monoclinic ThBr3Cl (space group C2/m) was studied in ML-r2SCAN+rVV10, where its effective mass of holes equals 1.66 m_e.
The (10-2) surface of SmFeAl4 (space group P21/m) was studied in ML-r2SCAN, where its work function φ equals 3.78 eV.
an orthorhombic SrNi4O6(111) slab (space group Cmcm) was studied in ML-RPBE, where its oxygen adsorption energy calculated with the RPBE functional equals 1.88 eV.
Within ML-HSE06, monoclinic Rh2Te3 (space group P2_1/m) is found to have a predicted bandgap of 0.00 eV.